{"formula": "ZrAg3TlTe4", "sg": "P-43m, cubic", "xc": "ML-r2SCAN+rVV10", "hole mass [m0]": 0.7}